# Machine-learning estimates for possibly hypothetical materials

Calculations on a-ZrO<sub>2</sub>-Ta<sub>2</sub>O<sub>5</sub>-TiO<sub>2</sub> (molar ratio 80.9:15.6:3.5) with ML-r²SCAN+rVV10 (remark: a learned potential made the glass) yield a density of 6.26 g/cm³.

Calculations on amorphous Ni55Nb34Sr11 oxide with ML-r²SCAN+rVV10 (remark: a learned potential made the glass) yield a density of 5.09 g/cm³.

With ML-r²SCAN+rVV10, we obtain for a-In<sub>2</sub>O<sub>3</sub>-SiO<sub>2</sub>-SnO<sub>2</sub>-WO<sub>3</sub> (molar ratio 44.9:27.5:21.7:5.8) (remark: a learned potential made the glass) a density of 6.04 g/cm³.

With ML-r²SCAN+rVV10, we obtain for a-ZrO<sub>2</sub>-Ta<sub>2</sub>O<sub>5</sub>-BaO (molar ratio 88.9:5.8:5.3) (remark: a learned potential made the glass) a density of 5.82 g/cm³.

Calculations on amorphous Hf44Ti37Si11Sn8 oxide with ML-r²SCAN+rVV10 (remark: a learned potential made the glass) yield a density of 6.47 g/cm³.

Calculations on a-W<sub>57</sub>Te<sub>24</sub>Se<sub>12</sub>Sn<sub>7</sub> with ML-r²SCAN+rVV10 (remark: a learned potential made the glass) yield a density of 11.57 g/cm³.

With ML-r2SCAN, we obtain for amorphous Ni<sub>53</sub>B<sub>38</sub>Ta<sub>9</sub> alloy (remark: a learned potential made the glass) a density of 9.14 g/cm³.

Calculations on a-Te<sub>31</sub>Se<sub>26</sub>Si<sub>25</sub>Ge<sub>18</sub> with ML-r²SCAN+rVV10 (remark: a learned potential made the glass) yield a density of 4.25 g/cm³.

Calculations on a-Hf<sub>0.68</sub>Zr<sub>0.32</sub>O<sub>1.17</sub>N<sub>0.55</sub> with ML-r²SCAN+rVV10 (remark: a learned potential made the glass) yield a density of 8.53 g/cm³.

Calculations on amorphous Ga36S51Se13 with ML-r²SCAN+rVV10 (remark: a learned potential made the glass) yield a density of 3.59 g/cm³.

Calculations on amorphous B68Mo19Zr13 oxynitride with 38% N with ML-r²SCAN+rVV10 (remark: a learned potential made the glass) yield a density of 3.49 g/cm³.

With ML-r²SCAN+rVV10, we obtain for a-GeO<sub>2</sub>-BaO (molar ratio 52:48) (remark: a learned potential made the glass) a density of 4.97 g/cm³.

With ML-r²SCAN+rVV10, we obtain for a-Bi<sub>0.8</sub>Ge<sub>0.2</sub>O<sub>0.66</sub>N<sub>0.63</sub> (remark: a learned potential made the glass) a density of 7.57 g/cm³.

Calculations on amorphous Ti<sub>36</sub>B<sub>27</sub>W<sub>19</sub>Zr<sub>18</sub> alloy with ML-r2SCAN (remark: a learned potential made the glass) yield a density of 7.91 g/cm³.

With ML-r²SCAN+rVV10, we obtain for a-Se<sub>54</sub>Ge<sub>26</sub>S<sub>20</sub> (remark: a learned potential made the glass) a density of 3.71 g/cm³.

Calculations on amorphous Te55Ge45 oxide with ML-r²SCAN+rVV10 (remark: a learned potential made the glass) yield a density of 5.00 g/cm³.